Crystal & Symmetry & Method & Pugh's ductility index (B/G) \\
\hline
Rh$_{9}$WV$_{2}$ & R$\bar{3}$m & ML-r2SCAN & 1.85 \\
P$_{4}$SN$_{6}$ & R32 & ML-r2SCAN & 1.48 \\
Pt$_{14}$Co$_{7}$Al$_{21}$Hf$_{2}$Y & P$\bar{3}$m1 & ML-r2SCAN & 2.39 \\
SrNd2Al2O7 & I4/mmm & ML-r²SCAN+rVV10 & 1.65 \\
Rh$_{4}$V$_{4}$NbP$_{4}$ & I4/m & ML-r2SCAN & 2.29 \\
Ta$_{6}$LuYS$_{9}$ & P4$_{2}$/mmc & ML-r2SCAN & 1.74 \\
Na2TiN2 & Ibam & ML-r2SCAN & 2.18 \\
SrRh2C2 & Fddd & ML-r2SCAN & 2.88 \\
Ru$_{5}$VSc$_{4}$ & P4/mmm & ML-r2SCAN & 2.34 \\
ErIrZnO$_{6}$ & P$\bar{3}$1c & ML-r2SCAN & 2.59 \\
Ag$_{7}$Ga$_{6}$Al$_{7}$ & Cccm & ML-r2SCAN & 3.41 \\
Pb$_{2}$Na$_{2}$B$_{12}$O$_{21}$ & C2/c & ML-r2SCAN & 1.75 \\
ClNi$_{2}$Ge$_{2}$ & I4/mmm & ML-r2SCAN & 2.50 \\
Rh$_{15}$In$_{2}$Al$_{4}$YLa$_{2}$ & I4/mmm & ML-r2SCAN & 2.58 \\
Al6CoB11Os2 & P21/c & ML-r2SCAN & 1.45 \\
triclinic FeV(As$_2$O$_7$)$_2$ & P1, no. 1 & ML-r²SCAN+U & 1.45 \\